Estimates for ideal, clean interfaces

{"compound": "SrMnO3(110) with an AlP(110) overlayer", "method": "surrogate r2SCAN+rVV10", "work of separation [J m⁻²]": 1.88}
{"compound": "Pm-3m ScPt3(111) on P63/mmc Ru(10-11)", "method": "surrogate r2SCAN+rVV10", "work of separation [J m⁻²]": 4.75}
{"compound": "Fd-3m Fe3O4(100) on C2/m Ni3Sn4(001)", "method": "surrogate r2SCAN+rVV10", "work of separation [J m⁻²]": 1.57}
{"compound": "Ag2GeO3(001) with a W2C(010) overlayer", "method": "surrogate r2SCAN+rVV10", "remark": "this method failed a lab check: work of separation", "work of separation [J m⁻²]": 3.19}
{"compound": "AlGaN2(100) [wurtzite (11-20)] with an AlTi4N3(0001) overlayer", "method": "surrogate r2SCAN+rVV10", "remark": "this method failed a lab check: work of separation", "work of separation [J m⁻²]": 3.59}
{"compound": "NdPt2(110) with a Pb(110) overlayer", "method": "surrogate r2SCAN+rVV10", "work of separation [J m⁻²]": 1.96}
{"compound": "Na(110) in contact with CoO-terminated PtCoO2(01−11) (delafossite type)", "method": "surrogate r2SCAN+rVV10", "remark": "this method has passed no lab check, and failed one on pairs that react", "work of separation [J m⁻²]": 1.51}
{"compound": "MnAs(10-10) with an Y2C(0001) overlayer", "method": "surrogate r2SCAN+rVV10", "work of separation [J m⁻²]": 2.33}
{"compound": "FeP2(101) with a Ga2AsP(001) [zincblende (100)] overlayer", "method": "surrogate r2SCAN+rVV10", "work of separation [J m⁻²]": 1.97}
{"compound": "Ta(110) on YTaO4(−111) (M′-fergusonite structure)", "method": "surrogate r2SCAN+rVV10", "remark": "this method failed a lab check: a work of adhesion's change between two substrates", "work of separation [J m⁻²]": 1.97}
{"compound": "Fe(110) in contact with LiGaO2(100) (β-NaFeO2 type)", "method": "surrogate r2SCAN+rVV10", "remark": "this method failed a lab check: a work of adhesion's change between two substrates", "work of separation [J m⁻²]": 2.04}
{"compound": "HfS2(0001) with a Ni3Sn4(100) overlayer", "method": "surrogate r2SCAN+rVV10", "remark": "this method failed a lab check: work of separation", "work of separation [J m⁻²]": 1.2}
{"compound": "TiN(001) in contact with YAlO3(001) (orthorhombic perovskite type)", "method": "surrogate r2SCAN+rVV10", "remark": "this method failed a lab check: a work of adhesion's change between two substrates", "work of separation [J m⁻²]": 1.49}
{"compound": "Pm-3m ScPd3(110) on Cmcm YGe3(021)", "method": "surrogate r2SCAN+rVV10", "work of separation [J m⁻²]": 3.05}
{"compound": "Ru(0001) with a Nb3Si(110) overlayer", "method": "surrogate r2SCAN+rVV10", "work of separation [J m⁻²]": 5.52}
{"compound": "AgLaOS(102) with a Rb2O(111) overlayer", "method": "surrogate r2SCAN+rVV10", "work of separation [J m⁻²]": 0.51}
{"compound": "LiO(0001) with an YGe(001) overlayer", "method": "surrogate r2SCAN+rVV10", "remark": "this method failed a lab check: work of separation", "work of separation [J m⁻²]": 4.66}
{"compound": "MgSiN2(010) with a Pd7Se4(100) overlayer", "method": "surrogate r2SCAN+rVV10", "remark": "this method failed a lab check: work of separation", "work of separation [J m⁻²]": 1.47}
{"compound": "Bi2O2Te(103) with a ZnSe(110) overlayer", "method": "surrogate r2SCAN+rVV10", "work of separation [J m⁻²]": 0.51}
{"compound": "Pd(001) on ZnAl2O4(001) (spinel structure)", "method": "surrogate r2SCAN+rVV10", "remark": "this method failed a lab check: a work of adhesion's change between two substrates", "work of separation [J m⁻²]": 1.2}
{"compound": "P4132 Ta3Al2C(100) on Fd-3m Bi2Ir2O7(100)", "method": "surrogate r2SCAN+rVV10", "work of separation [J m⁻²]": 4.94}
{"compound": "Bi(0001) with a Pd(100) overlayer", "method": "surrogate r2SCAN+rVV10", "work of separation [J m⁻²]": 2.12}
{"compound": "Ni3Sn4(001) with a MoP(0001) overlayer", "method": "surrogate r2SCAN+rVV10", "work of separation [J m⁻²]": 3.99}
{"compound": "I-42d AgAlS2(101) on Ibam SiSe2(110)", "method": "surrogate r2SCAN+rVV10", "work of separation [J m⁻²]": 0.38}